YZn(100) [Pm-3m] contact on Ba3In2O6(001) [I4/mmm] / ML-r2SCAN+rVV10 with HSE06 band edges (remark: this method failed a lab check) / φ_Bn: -0.45 eV